- InₓGa₁₋ₓAs (x = 0.5625)–Cd₀.₈₇₅Mg₀.₁₂₅S₀.₆₂₅Se₀.₃₇₅ heterointerface grown on In₀.₂₅Al₀.₇₅As(110): ML-HSE06 + SOC (remark: this method failed a lab check) valence-band edge of In₀.₅₆₂₅Ga₀.₄₃₇₅As above that of Cd₀.₈₇₅Mg₀.₁₂₅S₀.₆₂₅Se₀.₃₇₅ 1.28 eV
- In₀.₇₅Ga₀.₂₅As₀.₃₁₂₅P₀.₆₈₇₅–Cd₀.₉₃₇₅Mg₀.₀₆₂₅S₀.₉₃₇₅Te₀.₀₆₂₅ heterointerface grown on GaAs(001): ML-HSE06 + SOC (remark: this method failed a lab check) valence-band edge of In₀.₇₅Ga₀.₂₅As₀.₃₁₂₅P₀.₆₈₇₅ above that of Cd₀.₉₃₇₅Mg₀.₀₆₂₅S₀.₉₃₇₅Te₀.₀₆₂₅ 0.86 eV
- AlP/GaAs0.625P0.375 on GaAs(001): ML-HSE06 + SOC (remark: this method failed a lab check) valence-band edge of AlP above that of GaAs₀.₆₂₅P₀.₃₇₅ -0.81 eV
- Si–Si₁₋ₓGeₓ (x = 0.9375) heterointerface grown on Si₀.₂₅Ge₀.₇₅(001): ML-HSE06 + SOC (remark: this method failed a lab check) valence-band edge of Si above that of Si₀.₀₆₂₅Ge₀.₉₃₇₅ -0.59 eV
- In0.1875Ga0.8125Sb/Cd0.4375Mg0.5625Te on Zn0.4375Mg0.5625Te(110): ML-HSE06 + SOC (remark: this method failed a lab check) valence-band edge of In₀.₁₈₇₅Ga₀.₈₁₂₅Sb above that of Cd₀.₄₃₇₅Mg₀.₅₆₂₅Te 1.11 eV
- ZnS₁₋ₓSeₓ (x = 0.5625)–In₀.₀₆₂₅Al₀.₉₃₇₅As₀.₁₈₇₅P₀.₈₁₂₅ heterointerface grown on GaAs(001): ML-HSE06 + SOC (remark: this method failed a lab check) valence-band edge of ZnS₀.₄₃₇₅Se₀.₅₆₂₅ above that of In₀.₀₆₂₅Al₀.₉₃₇₅As₀.₁₈₇₅P₀.₈₁₂₅ -0.35 eV
- GaSb/In0.5Al0.0625Ga0.4375As on InP(001): ML-HSE06 + SOC (remark: this method failed a lab check) valence-band edge of GaSb above that of In₀.₅Al₀.₀₆₂₅Ga₀.₄₃₇₅As 0.87 eV
- GaAs–AlₓGa₁₋ₓP (x = 0.125) heterointerface grown on ZnSe(001): ML-HSE06 + SOC (remark: this method failed a lab check) valence-band edge of GaAs above that of Al₀.₁₂₅Ga₀.₈₇₅P 0.39 eV
- In₀.₃₁₂₅Ga₀.₆₈₇₅As₀.₃₇₅Sb₀.₆₂₅–In₀.₆₂₅Ga₀.₃₇₅P₀.₅Sb₀.₅ heterointerface grown on GaSb(001): ML-HSE06 + SOC (remark: this method failed a lab check) valence-band edge of In₀.₃₁₂₅Ga₀.₆₈₇₅As₀.₃₇₅Sb₀.₆₂₅ above that of In₀.₆₂₅Ga₀.₃₇₅P₀.₅Sb₀.₅ 0.21 eV
- Al0.9375Ga0.0625P0.75Sb0.25/GaAs0.1875P0.8125 on GaP(001): ML-HSE06 + SOC (remark: this method failed a lab check) valence-band edge of Al₀.₉₃₇₅Ga₀.₀₆₂₅P₀.₇₅Sb₀.₂₅ above that of GaAs₀.₁₈₇₅P₀.₈₁₂₅ 0.27 eV
- AlAs₁₋ₓSbₓ (x = 0.5625)–In₀.₃₇₅Al₀.₃₁₂₅Ga₀.₃₁₂₅As heterointerface grown on InP(110): ML-HSE06 + SOC (remark: this method failed a lab check) valence-band edge of AlAs₀.₄₃₇₅Sb₀.₅₆₂₅ above that of In₀.₃₇₅Al₀.₃₁₂₅Ga₀.₃₁₂₅As 0.20 eV
- InₓGa₁₋ₓAs (x = 0.9375)–InₓAl₁₋ₓAs (x = 0.25) heterointerface grown on AlP₀.₃₁₂₅Sb₀.₆₈₇₅(110): ML-HSE06 + SOC (remark: this method failed a lab check) valence-band edge of In₀.₉₃₇₅Ga₀.₀₆₂₅As above that of In₀.₂₅Al₀.₇₅As 0.39 eV
- In₀.₁₈₇₅Ga₀.₈₁₂₅As₀.₆₂₅Sb₀.₃₇₅–Hg₀.₁₈₇₅Mg₀.₈₁₂₅S₀.₇₅Te₀.₂₅ heterointerface grown on InP(001): ML-HSE06 + SOC (remark: this method failed a lab check) valence-band edge of In₀.₁₈₇₅Ga₀.₈₁₂₅As₀.₆₂₅Sb₀.₃₇₅ above that of Hg₀.₁₈₇₅Mg₀.₈₁₂₅S₀.₇₅Te₀.₂₅ 1.39 eV
- Cd0.8125Mg0.1875S0.8125Te0.1875/In0.25Al0.75As0.1875Sb0.8125 on InP(001): ML-HSE06 + SOC (remark: this method failed a lab check) valence-band edge of Cd₀.₈₁₂₅Mg₀.₁₈₇₅S₀.₈₁₂₅Te₀.₁₈₇₅ above that of In₀.₂₅Al₀.₇₅As₀.₁₈₇₅Sb₀.₈₁₂₅ -1.50 eV
- Al0.75Ga0.25As0.0625Sb0.9375/AlAs0.9375P0.0625 on InP(110): ML-HSE06 + SOC (remark: this method failed a lab check) valence-band edge of Al₀.₇₅Ga₀.₂₅As₀.₀₆₂₅Sb₀.₉₃₇₅ above that of AlAs₀.₉₃₇₅P₀.₀₆₂₅ 1.01 eV
- InAs/In0.5Al0.5As0.25P0.75 on InAs(001): ML-HSE06 + SOC (remark: this method failed a lab check) valence-band edge of InAs above that of In₀.₅Al₀.₅As₀.₂₅P₀.₇₅ 0.24 eV
- Si₁₋ₓGeₓ (x = 0.875)–InP heterointerface grown on In₀.₁₂₅Ga₀.₈₇₅As(001): ML-HSE06 + SOC (remark: this method failed a lab check) valence-band edge of Si₀.₁₂₅Ge₀.₈₇₅ above that of InP 0.79 eV
- GaAs₁₋ₓPₓ (x = 0.4375)–InₓAl₁₋ₓP (x = 0.25) heterointerface grown on AlAs₀.₉₃₇₅P₀.₀₆₂₅(001): ML-HSE06 + SOC (remark: this method failed a lab check) valence-band edge of GaAs₀.₅₆₂₅P₀.₄₃₇₅ above that of In₀.₂₅Al₀.₇₅P 0.70 eV
- GaP/AlAs0.8125P0.1875 on Al0.9375Ga0.0625P(110): ML-HSE06 + SOC (remark: this method failed a lab check) valence-band edge of GaP above that of AlAs₀.₈₁₂₅P₀.₁₈₇₅ -0.02 eV
- In0.3125Ga0.6875As0.75Sb0.25/Zn0.6875Cd0.3125Se0.8125Te0.1875 on GaAs(001): ML-HSE06 + SOC (remark: this method failed a lab check) valence-band edge of In₀.₃₁₂₅Ga₀.₆₈₇₅As₀.₇₅Sb₀.₂₅ above that of Zn₀.₆₈₇₅Cd₀.₃₁₂₅Se₀.₈₁₂₅Te₀.₁₈₇₅ 0.95 eV
- GaSb/InP0.5Sb0.5 on In0.125Al0.875Sb(001): ML-HSE06 + SOC (remark: this method failed a lab check) valence-band edge of GaSb above that of InP₀.₅Sb₀.₅ 0.39 eV
- In0.125Al0.375Ga0.5N/In0.0625Al0.6875Ga0.25N on GaN(0001): ML-HSE06 + SOC (remark: this method failed a lab check) valence-band edge of In₀.₁₂₅Al₀.₃₇₅Ga₀.₅N above that of In₀.₀₆₂₅Al₀.₆₈₇₅Ga₀.₂₅N 0.28 eV
- Si₁₋ₓGeₓ (x = 0.28125)–AlAs₁₋ₓSbₓ (x = 0.1875) heterointerface grown on Ge(110): ML-HSE06 + SOC (remark: this method failed a lab check) valence-band edge of Si₀.₇₁₈₇₅Ge₀.₂₈₁₂₅ above that of AlAs₀.₈₁₂₅Sb₀.₁₈₇₅ 0.30 eV
- InAs–In₀.₄₃₇₅Al₀.₀₆₂₅Ga₀.₅As₀.₈₇₅Sb₀.₁₂₅ heterointerface grown on InP(110): ML-HSE06 + SOC (remark: this method failed a lab check) valence-band edge of InAs above that of In₀.₄₃₇₅Al₀.₀₆₂₅Ga₀.₅As₀.₈₇₅Sb₀.₁₂₅ 0.06 eV